# Machine-learning estimates for possibly hypothetical materials

| crystal | space group | system | functional | remark | result |
|---|---|---|---|---|---|
| Rh(111)–1L-phosphorene interface | - | - | ML-r2SCAN+rVV10 with HSE06 band edges | this method failed a lab check | n-SBH 0.48 eV |
| CaBi6O4(TaO4)4 | P-1 | - | ML-r2SCAN | - | electron effective mass 1.16 m_0 |
| Mg2ZnSe6 | P2_1/c | - | ML-r2SCAN+rVV10 | - | hole effective mass m_p* 1.03 m_0 |
| K5AgO2Te | P-3m1 | - | ML-PBEsol+U | - | electronic dielectric constant 3.44 |
| I4/mmm TiAl3(101) on R3m InGaZnO4(11-20) | - | - | ML-r2SCAN+rVV10 with HSE06 band edges | this method failed a lab check | n-SBH -0.11 eV |
| P63mc AlN(10-10) on Fm-3m SrTe(100) | - | - | ML-r2SCAN+rVV10 | this method failed a lab check | work of separation 0.79 J/m² |
| Mg8Pd2Au | C2/m | (113) surface | ML-r2SCAN | - | work function 3.86 eV |
| Cd4CaS5 (110) | Cmc2_1 | - | ML-r2SCAN | - | surface energy γ 0.43 J/m² |
| In4Ag4TeSe6S (110) | C2 | - | ML-r2SCAN | - | ionization potential 5.77 eV |
| Ir2In3Bi | Fmm2 | - | ML-r2SCAN | - | bulk modulus B 116 GPa |
| NaTlGa2S3 | P21 | temperature: 300 | ML-r2SCAN+rVV10 | - | isotropic average of the lattice thermal conductivity tensor at 300 K without isotopic disorder (phonon Boltzmann equation, r2SCAN meta-GGA) 0.72 W/m·K |
| fcc Re | - | cobalt dissolved at low concentration | ML-r2SCAN | - | enthalpy of dissolution of the solute from its elemental form 0.29 eV |
| amorphous Si19Nb21Te54Se6 | - | - | ML-r2SCAN+rVV10 | a learned potential made the glass | elastic modulus 26.9 GPa |
| YFeRhGe2 (001) | P4/nmm | - | ML-r2SCAN | - | work function 3.07 eV |
| Y2V4Si3C3 | C2/c | - | ML-r2SCAN | - | bare plasma frequency ω_pl 2.14 eV |
| CTaN (210) | P4/nmm | - | ML-r2SCAN | - | surface energy γ 1.46 J/m² |
| LaPdP | P63/mmc | P migration by the interstitial mechanism, path: the easiest | ML-r2SCAN on a learned potential's paths | - | E_mig 0.77 eV |
| diamond(100) covered by ErZn12 | - | - | ML-r2SCAN with HSE06 band edges | this method failed a lab check; 4f levels left out | n-SBH 4.58 eV |
| K2AcThI7Cl2 | P2_1/c | - | ML-r2SCAN+rVV10 | - | electron effective mass 14.2 m_0 |
| Lu4MoO8 | C2/m | (71-1) surface, from the bulk band edges | ML-HSE06 | - | ionization potential 5.17 eV |
| La2Pd2S5 | R3 | - | ML-HSE06 | - | estimated bandgap 1.76 eV |
| LaGaO3(100)–Sb(0001) interface | - | - | ML-r2SCAN+rVV10 | this method failed a lab check | work of separation 0.42 J/m² |
| NdBi2TiNbO9 (100) | P2_1 | - | ML-r2SCAN | 4f levels left out | ionization potential 6.84 eV |
| Mg3GeO | Imma | As on Ge's site | ML-DD-RSH-CAM | further charges may be stable | trap level E_t − E_v (+1/0) 0.77 eV |